Surrogate-model predictions

Within surrogate DFT-HSE06, the (Pd_Si–N_Si) defect complex in diamond cubic Si is found to have a pairing energy for E_F at the VBM (positive if bound) of 1.09 eV. B on Si's site next to Ta on Si's site in β-Si3N4 in P63/m was studied in surrogate DFT-HSE06, where its pairing energy for neutral defects (positive if bound) equals 3.92 eV. Within estimated DFT-HSE06, C on O's site next to interstitial Fe in monoclinic ZrO2 in P21/c is found to have a pairing energy for C_O^{+6} + Fe_i^{+2} → (C_O–Fe_i)^{+8} (positive if bound) of -1.36 eV. Within ML-estimated DFT-HSE06, the (Na_i–Si_Hf) defect complex in monoclinic HfO2 is found to have a pairing energy for Si_Hf^{0} + Na_i^{+1} → (Si_Hf–Na_i)^{+1} (positive if bound) of 0.88 eV.